Surrogate-model predictions

formula; functional; remark; interface separation energy [J m-2]
Zn (0001)/Ti-terminated Ti₂AlN (0001); ML-predicted r2SCAN+rVV10; this method has passed no lab check, and failed one on pairs that react; 3.43